Estimates for ideal, clean interfaces

We ran estimated r2SCAN+rVV10 on SrZn2P2(0001) [P-3m1] covered by HfGeTe4(010) [Cmc2_1] and found that its ideal work of separation (W_sep) is 0.28 J m⁻².
When Ba2ZrO4(001) [I4/mmm] covered by RbCl(100) [Fm-3m] is calculated with estimated r2SCAN+rVV10, the ideal work of separation (W_sep) is 0.34 J m⁻².
When Cmcm InI(010) on P41212 SiO2(100) is calculated with estimated r2SCAN+rVV10, the ideal work of separation (W_sep) is 1.43 J m⁻².
We ran estimated r2SCAN+rVV10 on VTc(110) [Pm-3m] covered by CuAl(11-2) [C2/m] and found that its ideal work of separation (W_sep) is 4.09 J m⁻².
When Ca2GeO4(100) [Pnma] covered by Li(100) [Im-3m] is calculated with estimated r2SCAN+rVV10 (remark: this method failed a lab check: work of separation), the ideal work of separation (W_sep) is 1.08 J m⁻².
When SrHg(111) [Pm-3m] covered by Cd(0001) [P6_3/mmc] is calculated with estimated r2SCAN+rVV10, the ideal work of separation (W_sep) is 1.3 J m⁻².
We ran estimated r2SCAN+rVV10 on CaSb2O6(11-20) [P-31m] covered by Al4CO4(110) [Cmc2_1] and found that its ideal work of separation (W_sep) is 2.47 J m⁻².
We ran estimated r2SCAN+rVV10 on NdZn(100) [Pm-3m] covered by TaSb2(10-1) [C2/m] and found that its ideal work of separation (W_sep) is 2.26 J m⁻².
We ran estimated r2SCAN+rVV10 on TaB2(10-12) [P6/mmm] covered by V8N(110) [P4_2/mnm] and found that its ideal work of separation (W_sep) is 6.2 J m⁻².
When MoS2(0001) [R3m] covered by NbTe2(20-1) [C2/m] is calculated with estimated r2SCAN+rVV10 (remark: this method failed a lab check: work of separation), the ideal work of separation (W_sep) is 0.28 J m⁻².
We ran estimated r2SCAN+rVV10 on GeTe(100) [Fm-3m] covered by Mo3B2(201) [P4/mbm] (remark: this method failed a lab check: work of separation) and found that its ideal work of separation (W_sep) is 2.18 J m⁻².
We ran estimated r2SCAN+rVV10 on Os(10-10) [P6_3/mmc] covered by Tm(0001) [P6_3/mmc] and found that its ideal work of separation (W_sep) is 4.74 J m⁻².